Estimated by a model fitted to DFT

Formula & Method & W$_{sep}$ [J m-2] \\
\hline
TiRu (100)/RhSi (100) & ML-r2SCAN+rVV10 & 4.01 \\
Hf$_{3}$Te$_{2}$ (001)/NbB$_{2}$ (0001) & ML-r2SCAN+rVV10 & 2.06 \\
Ge$_{2}$ON$_{2}$ (110)/SrCaSn (001) & ML-r2SCAN+rVV10 & 2.14 \\
TaB$_{2}$ (10-12)/AuSn (0001) & ML-r2SCAN+rVV10 & 2.87 \\